A fitted model's guesses for known or invented materials (not calculations).

Fe2 Pd2 Sc3 Si4 in I4/mmm by ML-DFT (r2SCAN) → ⟨ε<sub>2</sub>^inter⟩ (800–2500 nm) 34.3
As1 Te4 Y5 in I4/mmm by ML-r²SCAN+rVV10 → ⟨ε<sub>2</sub>^inter⟩ (800–2500 nm) 12.2
Ca2 Cu1 In1 in P4/mmm by ML-DFT (r2SCAN) → ⟨ε<sub>2</sub>^inter⟩ (800–2500 nm) 18.8
Ag1 Cu3 Sc8 V24 in I4/mmm by ML-DFT (r2SCAN) → ⟨ε<sub>2</sub>^inter⟩ (800–2500 nm) 47.9
Hf1 P2 Y1 in P6<sub>3</sub>mc by ML-DFT (r2SCAN) → ⟨ε<sub>2</sub>^inter⟩ (800–2500 nm) 12.9
Al3 Co2 Zn1 in P4/mmm by ML-DFT (r2SCAN) → ⟨ε<sub>2</sub>^inter⟩ (800–2500 nm) 35.3
Au6AgGa2 in C2/m by ML-DFT (r2SCAN) → ⟨ε<sub>2</sub>^inter⟩ (800–2500 nm) 47.2
Ca2Ir2Sb3 in P1 by ML-DFT (r2SCAN) → ⟨ε<sub>2</sub>^inter⟩ (800–2500 nm) 23.8